Surrogate-model predictions

crystal, theory, remark, W_sep [J/m^2]
MAX-phase Ti2GaN (0001)/NaCl-type ThGe (100) interface, surrogate r2SCAN+rVV10, -, 3.1
CrB-type TaB (111)/orthorhombic Cr3C2 (001) interface, surrogate r2SCAN+rVV10, -, 4.9
tetragonal BaZrN2 (001)/trigonal MgBe2N2 (10-11) interface, surrogate r2SCAN+rVV10, -, 0.6
tetragonal YB4 (110)/tetragonal ThOTe (001) interface, surrogate r2SCAN+rVV10, this method failed a lab check: work of separation, 1